ML-r2SCAN+rVV10 gives cubic MgAl2O4(100) with a fluorite-type PrH2(111) overlayer (remark: this method failed a lab check) a work per unit area to separate the interface into two free surfaces of 1.9 J/m^2.
ML-DFT (r2SCAN) gives sodium chromium sulfide (NaCr2S4) in P2/m a formation energy of -1.1 eV/atom.